Rough figures, taken from calculations and perturbed at random.

In approximate r²SCAN+rVV10 with HSE06 band edges, the VBO (PbFI relative to MoSi₂N₄) associated with MoSi2N4 on PbFI (remark: this method failed a lab check: barrier for holes) is about -0.52 eV.
The approximate r²SCAN (Ansatz, unrelaxed, k points: 2) functional places the E_seg relative to the bulk for the B-on-Si defect in atomic layer 3 (site 2, next to 4 Si atoms) of the Si/amorphous Ti₀.₅₀Si₀.₅₀ junction, sample 16 at -0.4 eV.
Density functional theory with approximate HSE06+SOC puts the CBO (In₀.₃₁₂₅Al₀.₆₈₇₅P relative to AlAs₀.₂₅P₀.₇₅) for the AlAsP (75% P)–InAlP (31.25% In) heterointerface on GaAs(001) at 0.32 eV.
The CBO (BiOCl relative to WSTe) for a BiOCl/WSTe heterobilayer (remark: unreliable, as it has next to no gap), according to approximate r²SCAN+rVV10 with HSE06 band edges, is about -1.4 eV.
Here the Eb (> 0 is attractive) for neutral defects for P on C's site next to S on C's site in 4H-SiC (P63mc) is given by approximate HSE06 as about 0.20 eV.
We consider MgF₂(110) covered by tetragonal PbTiO₃(100), for which the approximate r²SCAN+rVV10 with HSE06 band edges CBO (PbTiO₃ relative to MgF₂) is about -1.99 eV.
We consider the (Ga_Zr + Mg_Zr) complex in monoclinic ZrO₂ (remark: the host may rearrange around Ga_Zr–Mg_Zr(-1)), for which the approximate HSE06 Eb (> 0 is attractive) for (Ga_Zr-Mg_Zr)⁻ from Ga_Zr⁻ + Mg_Zr⁰ is about 1.02 eV.
For the E_mig along [0 1 0] for interstitial Sb (Sbᵢ) diffusion in Al₂O₃ (C2/m, no. 12, θ-phase, 1- charge state), the approximate HSE06 value is 0.2 eV.
In this work, the unrelaxed work of separation W_sep for monolayer α-In2Se3 (tetrahedral In down) on Tl(0001) at the approximate r²SCAN+rVV10 level is about 0.31 J/m2.
When Mo migration by the vacancy mechanism in Cu (Fm-3m, fcc, on Cu's site, paired with a vacancy of Cu) is treated with approximate r2SCAN, the solute–vacancy binding energy Eb (Eb > 0 for attraction) is -0.04 eV.
For reference, the approximate HSE06 Eb (> 0 is attractive) for (Mg_Hf-V_O)²⁻ from Mg_Hf²⁻ + V_O⁰ for the (Mg_Hf + V_O) complex in HfZrO₄ (Pc, no. 7, atomically ordered alloy) is about 0.1 eV.
In approximate HSE06, the band line-up shift (GaAs minus Ge) associated with substitutional Sn on the Ge site at the GaAs/Ge(001) interface (impurity sheet density 1.55×10¹⁴ cm⁻²) is about 0.0 eV.
In the approximate HSE06 description of Cl migration by the vacancy mechanism in In2O3 (Ia-3, bixbyite, on O's site, paired with a vacancy of O, charge +3), the migration barrier for 3D percolation is 2.40 eV.
For a system consisting of a MgAl₂S₄/Bi₂Te₂S heterobilayer, the approximate r²SCAN+rVV10 with HSE06 band edges CBO (MgAl₂S₄ relative to Bi₂Te₂S) is 2.05 eV.
